Machine-learning estimates, not calculations

| Formula | Functional | Remark | W_sep [J m⁻²] |
|---|---|---|---|
| cubic silver oxide (100) with a tetragonal boron arsenate (100) overlayer | ML-r2SCAN+rVV10 | - | 0.8 |
| platinum (111) in contact with bismuth oxychloride (001) | ML-r2SCAN+rVV10 | this method failed a lab check: a work of adhesion's change between two substrates | 0.5 |
| tetragonal Ta2Ni (110) with a Heusler Co2MnSn (111) overlayer | ML-r2SCAN+rVV10 | - | 5.4 |
| F-43m GaN(110) on R-3m Bi4Te3(10-14) | ML-r2SCAN+rVV10 | - | 1.1 |